{"compound": "Au-In-Sn compound Au3InSn2", "space_group": "I4/mmm", "system": "(001) surface plane", "method": "ML-RPBE", "adsorption energy of S by RPBE [eV]": 0.12}